Estimated by a model fitted to DFT

Crystal, Symmetry, System, Functional, E_bind (> 0 is attractive) for (As_{Hf}-O_{i}) (q = +3) from As_{Hf} (q = +1) + O_{i} (q = +2) [eV]
monoclinic HfO2, P21/c, As on Hf's site next to interstitial O, ML-predicted DFT-HSE06, -0.05